Machine-learning estimates, not calculations

Task: estimate the ML-HSE result for the complex formed by a substitutional P impurity at the O site and a substitutional Y impurity at the Hf site (P_{O}–Y_{Hf}) in monoclinic hafnia [P2₁/c].
Answer: pairing energy (positive means attraction) for (P_{O}-Y_{Hf})[-2] formed from P_{O}[-1] + Y_{Hf}[-1] -0.25 eV

Q: What does ML-predicted HSE give for the complex formed by a substitutional Hf impurity at the Zr site and a substitutional Li impurity at the Zr site (Hf_{Zr}–Li_{Zr}) in m-zirconium dioxide?
A: The pairing energy (positive means attraction) for neutral pair from neutral constituents is 0.03 eV.

Q: What does surrogate HSE give for the complex formed by a substitutional B impurity at the Ga site and a Ni interstitial (B_{Ga}–Niᵢ) in gallium(III) nitride?
A: The pairing energy (positive means attraction) for neutral pair from neutral constituents is 0.75 eV.

Task: estimate the surrogate HSE result for the complex formed by a substitutional Mo impurity at the B site and a substitutional Si impurity at the B site (Mo_{B}–Si_{B}) in h-boron nitride.
Answer: pairing energy (positive means attraction) for n-type limit, EF = Ec 0.72 eV